Predictions of a model fitted to DFT for possibly hypothetical materials

Crystal	Symmetry	Case	Functional	Remark	Result
monoclinic NaSbGe2S6	P2_1	-	ML-r2SCAN+rVV10	-	predicted band gap 2.26 eV
monoclinic bismuth telluride	C2/m	(20-1) face, from the bulk band edges	ML-HSE06 hybrid DFT	-	ionization potential 5.20 eV
monoclinic CdScF5	C2/c	-	ML-r2SCAN+U	-	bulk modulus 91 GPa
monoclinic uranium monoxide	C2/m	(111) face	ML-r2SCAN meta-GGA	-	work function 2.63 eV
rhombohedral Ti2Mg3Al	R-3m	-	ML-r2SCAN meta-GGA	-	energy of formation -0.03 eV per atom
cubic CdIr2Te4	Fd-3m	-	ML-r2SCAN meta-GGA	-	electronic permittivity 14.7
hexagonal MoAuAl	P6_3/mmc	neutral vacant Au site, Au-rich chemical potentials	ML-r2SCAN meta-GGA	-	defect formation energy 1.21 eV
tetragonal Pd5PbSe2	I4/mmm	-	ML-r2SCAN meta-GGA	-	shear modulus 19.3 GPa
amorphous Ga17Sb12Te55Se16	-	-	ML-r2SCAN+rVV10	a learned potential made the glass	formation energy -0.17 eV/atom
AlAu2TaTe4	P-42m	-	ML-r2SCAN+rVV10	-	predicted band gap 0.81 eV
MoP(10-10) on a Cu2CdSiTe4(001) substrate	-	-	ML-r2SCAN+rVV10 with HSE06 band edges	this method failed a lab check	electron barrier 0.78 eV
CrSnSe3 bilayer	-	-	ML-r2SCAN+rVV10	this method failed a lab check	work of separation 0.331 J/m²
single-layer h-BN supported on TiTe2	-	-	ML-r2SCAN+rVV10	-	unrelaxed work of separation 0.25 J/m²
cubic ordered Hf0.25Ti0.75As	Pm-3m	-	ML-r2SCAN, quasi-harmonic to first order	-	mean linear thermal expansion at 300 K by r2SCAN 10.2 10⁻⁶/K
La3Sb/amorphous Al2O3 stack, interfacial oxygen 4.5 nm⁻²	-	-	ML-r2SCAN meta-GGA	a learned potential made the glass	unrelaxed work of separation 3.08 J/m²
Rb2Pt3ReBr6Cl6	P-1	-	ML-HSE06 hybrid DFT	-	predicted band gap 2.05 eV
orthorhombic ordered VTe0.0625Se0.9375	Fmm2	-	ML-r2SCAN meta-GGA	-	electronic permittivity by r2SCAN 11.3
ErNi9Si2	I41/amd	-	ML-r2SCAN meta-GGA	-	plasma frequency 2.71 eV
tetragonal BaLa2MgO5	I4/mcm	neutral vacant O site, O-rich chemical potentials	ML-r2SCAN meta-GGA	-	defect formation energy 6.55 eV
MgZrCu	I4mm	-	ML-r2SCAN meta-GGA	-	energy of formation -0.05 eV per atom
orthorhombic magnesium silicon arsenide	Pmc2_1	-	ML-r2SCAN meta-GGA	-	predicted band gap 0.56 eV
amorphous Y80Al20 (at.%)	-	-	ML-r2SCAN meta-GGA	a learned potential made the glass; the modulus is about 15% above a fully relaxed glass's	Young's modulus 45.2 GPa
BiTaO4	C2/c	-	ML-HSE06 hybrid DFT	-	predicted band gap 4.12 eV
Sr2NBr(10-11) on a LiF(100) substrate, lattice match 2	-	-	ML-r2SCAN+rVV10 with HSE06 band edges	-	valence offset (film less substrate) 5.35 eV